Estimates, from a fitted model

For each compound: ML-estimated fundamental gap [eV]; ML-estimated atomic volume [Å³]; ML-estimated Vickers hardness [GPa]
In5C3N: 0.89, 16.35, 6.4
Mg3BeSe4: 4.33, 23.3, 1.90
gallium aluminum selenide Ga0.9Al0.1Se: 2.16, 24.3, 1.71
aluminum barium lead selenide Al2BaPbSe6: 2.14, 27.5, 2.32
Pr2S3Ru3Se6: 0.78, 20.6, 3.60
NaIn0.2Se2Ga0.8: 2.64, 25.3, 1.58
nickel vanadium titanium oxide NiV1.95Ti0.05O6: 1.67, 11.25, 6.5
sodium iron bismuth sulfide NaFeBiS3: 0.89, 22.6, 1.19
rhombohedral lithium lanthanum sulfide LiLaS2 (R-3m, no. 166): 3.15, 22.3, 2.37
Cs3Bi0.84Sb1.16Br9: 2.39, 38.4, 0.57
Tl2Cs2SiS4: 2.77, 31.4, 0.92
Sr6Ce9Si3Mo2F19: 0.95, 18.87, 5.5
scandium lanthanum chromium sulfide Sc2.85La0.15CrS6: 1.20, 19.43, 4.56
CuSbPbS1.32Se1.68: 1.02, 24.3, 1.12
Sr(SbSe2)2: 1.12, 28.3, 0.90
potassium indium selenide K5InSe4: 2.60, 33.2, 0.68